Note: every value here is a machine-learned estimate of the named method's result; none was calculated or measured. Some random noise has been added.

Based on ML-HSE06, the vacancy-dopant cluster binding energy (amount by which the neutral cluster lies below all its isolated neutral parts) for a dopant-vacancy complex of composition PSV in Si (Fd-3m) is estimated at 4.74 eV.
Result for an interstitial Cr atom held at a dopant-vacancy complex of composition GaV in germanium, ML-HSE06 level, interstitial trapping energy (energy before capture minus energy after, neutral charge states throughout): 2.9 eV.
This section concerns B at an interstitial site at the V3Si (A15)/Si(110) interface (remark: an idealized interface), whose segregation energy (energy change on moving the dopant from inside the semiconductor to its most stable interface site) in ML-r2SCAN is -4.3 eV.
Note on B substituting for Ge at the Cr/Ge(111) interface (remark: an idealized interface): bulk-to-interface segregation energy with ML-r2SCAN is about -1.0 eV.
Note on the interface between Ir(111) and rock salt-type KCl(001) containing C at a dose of 5.1e14 cm^-2 (remark: this method failed a lab check: a work of adhesion's change between two substrates): work of separation with ML-r2SCAN+rVV10 is 0.4 J/m2.
With exchange and correlation described by ML-HSE06, the defect-pair binding energy (all species neutral, positive for attraction) for the nearest-neighbour pair of Ru at an interstitial site and a single P atom replacing Si in Si2N2O is 2.11 eV.
If you need the separation energy per unit area (after relaxation, impurity kept on the side that minimizes the energy) for the Ir(001)/TiO2-ended BaTiO3(001) (cubic perovskite structure) boundary decorated with 6.3e14 Mn atoms per square centimetre (remark: not checked against measurements), ML-r2SCAN gives about 2.4 J/m².
Within ML-HSE06, the neutral-state binding energy for the Nb-on-N substitution next to interstitial Ni in Si2N2O (Cmc21) comes to 1.27 eV.
We consider a single Na interstitial placed at the CoSi2-on-Si(111) interface (remark: an idealized interface), for which the ML-r2SCAN solute segregation energy (energy with the dopant at its preferred interface site less that with it in the semiconductor) is about -0.7 eV.
Density functional theory with ML-r2SCAN puts the segregation energy (negative when the best interface site is more stable than a site inside the semiconductor) for an interstitial Mo atom at the junction of YIn3 (relaxed from COD 1539399) and Si(001) (remark: an idealized interface) at -2.28 eV.
